## triclinic FeNb(P<sub>2</sub>O<sub>7</sub>)<sub>2</sub> in #1
ML-r²SCAN+U results
estimated direct band gap deformation potential ∂E<sub>g</sub>,dir/∂ln V: -1.57 eV